# Predictions of a model fitted to DFT (not calculations)

Compound & Symmetry & Functional & Result \\
\hline
Ca$_{10}$Ga$_{12}$Sn$_{5}$Pb$_{6}$Se$_{3}$ & P31m & ML-r2SCAN meta-GGA & ε$_{1}$ at 633 nm 10.8 \\
Sr16Co8Sn32PdRh7 & Amm2 & ML-r2SCAN meta-GGA & Poisson's ratio ν 0.273 \\
CoRhPdAg intermetallic & F$\bar{4}$3m & ML-r2SCAN meta-GGA & predicted band gap in the presence of spin-orbit coupling 0.00 eV \\
LaPd$_{11}$Zn intermetallic & C2/m & ML-r2SCAN meta-GGA & imaginary part of the dielectric constant due to interband transitions at 3 eV 13.2 \\